Estimated by a model fitted to DFT

formula, theory, remark, interfacial work of separation [J/m2]
hexagonal AlTi4N3(0001) grown on trigonal MgO2H2(0001), ML-predicted r2SCAN+rVV10, this method failed a lab check: work of separation, 0.73
trigonal MgBr2(0001) grown on cubic Cs2SnCl6(111), ML-predicted r2SCAN+rVV10, -, 0.22
hexagonal MoTe2(0001) grown on rhombohedral TlBiTe2(0001), ML-predicted r2SCAN+rVV10, -, 0.27
hexagonal YbSi2(10-11) grown on cubic V3Ge(110), ML-predicted r2SCAN+rVV10, -, 3.67